Estimates for ideal, clean interfaces

[ML-predicted r²SCAN+rVV10] Co(0001) in contact with orthorhombic perovskite-type SrSnO3(001) (remark: this method failed a lab check: a work of adhesion's change between two substrates): work of separation = 2.16 J m-2
[ML-predicted r²SCAN+rVV10] CaF2-type NiSi2(111)/cubic LaNi2(111): work of separation = 2.9 J m-2
[ML-predicted r²SCAN+rVV10] tetragonal SrGa4(112)/monoclinic Al2O3(100) (remark: this method failed a lab check: work of separation): work of separation = 0.47 J m-2
[ML-predicted r²SCAN+rVV10] Im-3m Mo(111) on Cmcm YGe(010): work of separation = 3.14 J m-2
[ML-predicted r²SCAN+rVV10] Im-3m K(111) on R-3m YOF(0001) (remark: this method failed a lab check: work of separation): work of separation = 0.35 J m-2
[ML-predicted r²SCAN+rVV10] tetragonal TaAs(001)/hexagonal CdS(11-20) (remark: this method failed a lab check: work of separation): work of separation = 1.99 J m-2
[ML-predicted r²SCAN+rVV10] Cu3Au(111) in contact with HfO2(001) (tetragonal zirconia type) (remark: this method failed a lab check: a work of adhesion's change between two substrates): work of separation = 0.82 J m-2
[ML-predicted r²SCAN+rVV10] hexagonal Mg(10-10)/orthorhombic PtGe(101): work of separation = 2.46 J m-2
[ML-predicted r²SCAN+rVV10] Al3Sc(111) in contact with TaN(10−11) (ε-TaN type) (remark: this method has passed no lab check, and failed one on pairs that react): work of separation = 2.72 J m-2
[ML-predicted r²SCAN+rVV10] cubic ScNiBi(110)/cubic NaBr(100): work of separation = 0.44 J m-2
[ML-predicted r²SCAN+rVV10] cubic SrPd2(110)/face-centered cubic Rh(100): work of separation = 3.4 J m-2
[ML-predicted r²SCAN+rVV10] monoclinic Sr2Ru3O10(10-1)/tetragonal PbTiO3(100) (remark: this method failed a lab check: work of separation): work of separation = 1.85 J m-2
[ML-predicted r²SCAN+rVV10] cubic Mo3Ga(100)/3C-Ag(111): work of separation = 2.79 J m-2
[ML-predicted r²SCAN+rVV10] Pnna GeAsSe(001) on Cmc21 Si2N2O(110): work of separation = 0.69 J m-2
[ML-predicted r²SCAN+rVV10] hexagonal Be(10-11)/tetragonal La2O2Te(103) (remark: this method failed a lab check: work of separation): work of separation = 1.16 J m-2
[ML-predicted r²SCAN+rVV10] tetragonal NbTe4(110)/orthorhombic Zr3AlN(010): work of separation = 3 J m-2